| Formula | Space group | System | Method | Result |
|---|---|---|---|---|
| Rb6H6CeNO8S | P-1 | - | ML-r²SCAN+rVV10 shifted to the HSE06 gap | efficiency of an ideal solar cell 0.5 μm thick by direct absorption 1 % |
| Cd4WSe6O19 | P2/c | at 300 K | ML-r2SCAN | frequency below which heat is carried (90%) 139 cm-1 |
| monoclinic LaNiN2 | Cc, monoclinic | - | ML-r2SCAN | interband ε2 (5 eV) 5.5 |
| orthorhombic FrCsVF6 | Imma, orthorhombic | - | ML-r²SCAN+U | electron density of states mass 15 m_e |
| rhombohedral Ca3P2 | R-3c, rhombohedral | - | ML-r²SCAN+rVV10 | electron mass (in the ab plane) 0.5 m_e |
| orthorhombic TlBa2Nb3O10 | Amm2, orthorhombic | - | ML-r2SCAN | Debye temperature 353 K |
| ScCd2Fe3Sb2O13 | P-1 | - | ML-r²SCAN+U | vibrational free energy (100 K) 64 meV/atom |
| tetragonal BPdO2F9 | P-42_1m, tetragonal | temperature: 300 K | ML-r2SCAN | heat capacity weighted anharmonic linewidth percent of frequency 6.4 |
| orthorhombic ScZrIr | Pnma, orthorhombic | - | ML-r2SCAN | permittivity at 633 nm (ε1) 5 |
| monoclinic Cs2CuPu3O12 | C2/m, monoclinic | - | ML-r2SCAN | density 6.7 g/cm³ |
| CuSbP2Te6 | R-3 | - | ML-r²SCAN+rVV10 shifted to the HSE06 gap | direct absorption at 589 nm 43 per μm |
| monoclinic TlH2SeCl | P2_1, monoclinic | - | ML-r²SCAN + spin-orbit coupling | conduction spin splitting 80 meV |